Surrogate-model predictions for materials that may not exist (not calculations)

- ruthenium diantimonide (010) (Pnnm) with a RuAl2 (101) (Fddd) overlayer: ML-r2SCAN+rVV10 with HSE06 band edges valence offset (film less substrate) 0.9 eV
- bismuth oxytelluride (103) (I4/mmm) with a hafnium disulfide (0001) (P-3m1) overlayer: ML-r2SCAN+rVV10 with HSE06 band edges valence offset (film less substrate) -1.4 eV